BaVIn2 (space group Cmcm, orthorhombic); an ML model of the bands' velocities (r²SCAN, with PBEsol's spin-orbit correction); intraband plasma energy at the r2SCAN level: 2.05 eV